Wherever a method is named below, the value is a machine-learned estimate of what it would give, not a calculation or measurement. Some random noise has been added.

Turning to an interstitial vanadium atom sitting between the HfZn2 film and the silicon (110) surface (remark: an idealized interface), the surrogate r²SCAN segregation energy per atom (most stable interface position minus a position inside the semiconductor) amounts to -3.2 eV.
Surrogate r²SCAN | the yttrium dicarbide/germanium (111) interface with one Ta atom in an interstitial position (remark: an idealized interface) | dopant segregation energy | -2.53 eV
For Sn on a host lattice site at the buried interface of amorphous Ge0.1Si0.9O2-covered silicon (001) (remark: an idealized interface; a learned potential made the glass), the surrogate r²SCAN segregation energy (dopant energy at the best interface site minus that inside the semiconductor) is about -0.32 eV.
For Se on a host lattice site at the interface of germanium (001) with an overlayer of Y3Si5 (remark: an idealized interface), the segregation energy (negative when the best interface site is more stable than a site inside the semiconductor) at the surrogate r²SCAN level of theory is -3.5 eV.
Within the surrogate r²SCAN approximation, the interfacial segregation energy (energy at the preferred interface site, taking the semiconductor interior as zero) for Zn substituting for Si at an interface site in the lanthanum/silicon (110) stack (remark: an idealized interface) takes the value -1.87 eV.
Next is Sb occupying one Si site at the junction of amorphous silica and SiGe3 (001) (remark: an idealized interface; a learned potential made the glass), where surrogate r²SCAN puts the dopant segregation energy at -0.3 eV.
Checked the surrogate r²SCAN minimum segregation energy (interface minus semiconductor interior, at the most favourable site) for a single S atom replacing Si at the junction of amorphous Sn0.6Zn0.4O1.6 and silicon (001) (remark: an idealized interface; a learned potential made the glass) and got about -2.92 eV.
Using surrogate r²SCAN, we find that the interface segregation energy for the Ti interstitial at the buried interface of scandium monogermanide-covered germanium (111) (remark: an idealized interface) is -2.12 eV.
As for Zr at an interstitial site where zirconium monogermanide meets silicon (111) (remark: an idealized interface), the segregation energy (energy change on moving the dopant from inside the semiconductor to its most stable interface site) with surrogate r²SCAN comes out at -1.4 eV.
The surrogate r²SCAN data give the interface segregation energy for an extra Al atom between lattice sites at the interface that germanium (001) forms with amorphous hafnium oxide (remark: an idealized interface; a learned potential made the glass) as -5.61 eV.
Turning to the Sc5Si3/SiGe (001) heterointerface hosting the Cu_i defect (remark: an idealized interface), the surrogate r²SCAN dopant segregation energy (best interface site relative to the semiconductor interior, negative if the interface is preferred) amounts to -2.22 eV.
Next is Bi substituting for Si at the boundary between silicon (110) and a film of zirconium disilicide (remark: an idealized interface), where surrogate r²SCAN puts the segregation energy (dopant energy at the best interface site minus that inside the semiconductor) at -1.2 eV.
With exchange and correlation described by surrogate r²SCAN, the best-site segregation energy for one Te atom in place of a host Si atom placed at the Zr5Ge3-on-silicon (111) interface (remark: an idealized interface) is -2.2 eV.
